Machine-learning estimates, not calculations

monoclinic hafnium oxide (P21/c), Fe_{i} diffusion, q = +3 by ML-r²SCAN => migration barrier 3.34 eV
TiSi2 (Fddd), Fe migration by the vacancy mechanism, C54, on Si's site, paired with a vacancy of Si by ML-estimated r²SCAN => migration barrier 1.19 eV
α-quartz silica (P3221), diffusion of O-site Se via O vacancies, q = +2 by ML-r²SCAN => migration barrier 3.83 eV
InGaAs2 (P-4m2), Si migration by the interstitial mechanism, ordered zinc-blende, charge 0 by ML-predicted HSE06 => migration barrier 0.6 eV